Machine-learning estimates, not calculations

ML-estimated HSE06 predicts that the Mn_i-Ni_i complex in Si-I (remark: shallow levels aren't counted) has a +1/0 thermodynamic level below the CBM of 0.2 eV.
estimated HSE06 predicts that Zr substituting for Hf immediately neighbouring Nb substituting for Hf in monoclinic HfO2 (remark: shallow levels aren't counted) has a depth of the 0/-1 level below the CBM of 1.19 eV.
estimated HSE06 predicts that P occupying one Ga site adjacent to S at a site normally held by O in β-Ga2O3 (remark: shallow levels aren't counted) has a +6/+4 thermodynamic level below the CBM of 3.36 eV.
ML-estimated HSE06 gives a complex of the Sc_Hf substitutional defect and a single As atom replacing O at nearest-neighbour separation in HfZrO4 (Pc) (an ordered alloy) (remark: shallow levels aren't counted) a CBM-referenced depth of ε(+6/+4) of 4.34 eV.